Predictions of a model fitted to DFT (not simulated directly).

Q: What does ML-r2SCAN meta-GGA give for La2Pt4InGe3 (P-4m2)?
A: The transverse elastic wave velocity vt is 1.6 km/s.

Task: estimate the ML-r2SCAN meta-GGA result for cubic Ge4Ir4La3 (I-43m).
Answer: transverse elastic wave velocity vt 2.2 km/s

Q: What does ML-r2SCAN meta-GGA give for Mg2RhPd3Sn4 (P-4m2)?
A: The transverse elastic wave velocity vt is 1.5 km/s.

Task: estimate the ML-r2SCAN+U result for Ag2NiPdF6 (P-1).
Answer: transverse elastic wave velocity vt 1.5 km/s

Q: What does ML-r2SCAN meta-GGA give for hexagonal AgIrLi3Mg3Zn (P-6)?
A: The transverse elastic wave velocity vt is 2.3 km/s.

Task: estimate the ML-r2SCAN meta-GGA result for trigonal Ba3F17Hf2La (P3).
Answer: transverse elastic wave velocity vt 2.2 km/s

Task: estimate the ML-r2SCAN meta-GGA result for Ba6PdPtAg2 (P21/c).
Answer: transverse elastic wave velocity vt 1.3 km/s

Task: estimate the ML-r2SCAN meta-GGA result for rhombohedral AgMg4PdRh2 (R-3m).
Answer: transverse elastic wave velocity vt 2.8 km/s